Machine-learning estimates, not calculations

HfO2 in Pca21, Lu on Hf's site next to interstitial Hf; ML-HSE06; binding energy (positive if they attract) (between neutral defects) 4.63 eV
4H-SiC in P63mc, O on C's site next to interstitial Fe; surrogate HSE06 (remark: shallow levels aren't counted); transition level above valence band (+1/0) 2.16 eV